{"compound": "Fd-3m CoCr2O4(100) on Ia-3 Gd2O3(110)", "method": "ML-r²SCAN+rVV10", "remark": "this method failed a lab check", "interface separation energy [J m-2]": 2.26}
{"compound": "NaInTe2", "space_group": "I-42d", "method": "ML-r²SCAN", "electronic dielectric constant": 5.71}
{"compound": "SrY2O4", "space_group": "Cmcm", "system": "Mn on Y's site", "method": "ML-r²SCAN with HSE06 band edges", "remark": "further charges may be stable", "(0/-) charge transition level above the VBM [eV]": 2.88}
{"compound": "Ni3TiO5", "space_group": "P-3", "method": "ML-HSE06, on the structure from r²SCAN", "high-frequency dielectric constant (HSE06)": 5.08}
{"compound": "amorphous Si47Li45Al8 oxide", "method": "ML-r²SCAN", "remark": "a learned potential made the glass", "ε(0)": 6.09}
{"compound": "PbZrF6", "space_group": "Cmme", "system": "native Zr interstitial (Zr_{i})", "method": "ML-r²SCAN with HSE06 band edges", "remark": "further charges may be stable", "(+/0) charge transition level above the VBM [eV]": 5.89}
{"compound": "Ag2SrSiS4", "space_group": "Pmn21", "system": "S antisite on the Si site (S_{Si})", "method": "ML-r²SCAN with HSE06 band edges", "remark": "further charges may be stable", "(+/0) charge transition level above the VBM [eV]": 0.40}
{"compound": "amorphous As52Ga10Se28Te10", "method": "ML-r²SCAN+D3", "remark": "a learned potential made the glass", "form. energy [eV atom⁻¹]": -0.06}
{"compound": "SrLa3Cr4O12", "space_group": "Cm", "system": "Sr/La site exchange, charge: 0", "method": "ML-r²SCAN+U", "close anti-site pair energy [eV]": 0.18}
{"compound": "Pd2Pt8Ga (11-1)", "space_group": "C2/m", "method": "ML-r²SCAN", "surface formation energy [J m-2]": 1.79}
{"compound": "Na5SnAs3", "space_group": "P21/c", "system": "(10-2) surface", "method": "an ML model of the study of adsorption in HSE06 (starting from r²SCAN's structures)", "adsorption energy E_ads of S at the HSE06 level [eV]": -0.64}
{"compound": "SiAs4Se8", "space_group": "F-43m", "system": "Se antisite on the As site (Se_{As})", "method": "ML-HSE06", "remark": "further charges may be stable", "(0/-) charge transition level above the VBM [eV]": 0.79}
{"compound": "Ca5Ra2Nb3O15", "space_group": "I4", "method": "ML-HSE06", "predicted energy gap [eV]": 0.00}
{"compound": "Hf4AuGeN2", "space_group": "P-6m2", "method": "ML-r²SCAN", "bulk modulus B0 [GPa]": 184}
{"compound": "Cs2Rb2LuScF10", "space_group": "P-1", "system": "at 300 K", "method": "ML-r²SCAN", "lattice thermal conductivity κl in the absence of isotopic disorder [W/(m K)]": 0.64}
{"compound": "Sb2S2Se", "space_group": "P-1", "system": "Be interstitial (Be_{i})", "method": "an ML model of the study of a defect (r²SCAN+rVV10, against HSE06's band edges)", "remark": "further charges may be stable", "ΔHf of the defect at EF = E_VBM + Eg/2 in its most favorable growth limit [eV]": 1.22}
{"compound": "NiHf11O24", "space_group": "P2", "method": "ML-r²SCAN", "electron effective mass [m₀]": 10.5}
{"compound": "P0.91Al0.09O1.03N0.92 glass", "method": "ML-r²SCAN", "remark": "a learned potential made the glass", "ε(0)": 6.41}
{"compound": "Al6Ga4Si5O25", "space_group": "Cm", "method": "ML-r²SCAN", "ΔEf [eV atom⁻¹]": -2.86}
{"compound": "Ca8AgGa2", "space_group": "C2/m", "method": "ML-r²SCAN", "predicted energy gap [eV]": 0.00}
{"compound": "K4CdAs2", "space_group": "R-3m", "system": "H interstitial (H_{i})", "method": "an ML model of the study of a defect (r²SCAN+rVV10, against HSE06's band edges)", "remark": "further charges may be stable", "ΔHf of the defect at EF = E_VBM + Eg/2 in its most favorable growth limit [eV]": 0.85}
{"compound": "Re (0001) in contact with quartz-type SiO2 (0001)", "method": "ML-r²SCAN+rVV10 with HSE06 band edges", "n-type SBH [eV]": 2.68}
{"compound": "CoNi7Si8", "space_group": "P-1", "method": "ML-PBEsol + SOC", "room-temperature resistivity [micro-ohm cm]": 15.4}
{"compound": "(La2O3)0.468(TeO2)0.387(Nb2O5)0.081(Bi2O3)0.065 glass", "method": "ML-r²SCAN with HSE06's shift", "remark": "a learned potential made the glass; this method failed a lab check", "predicted Tauc bandgap Eg [eV]": 3.83}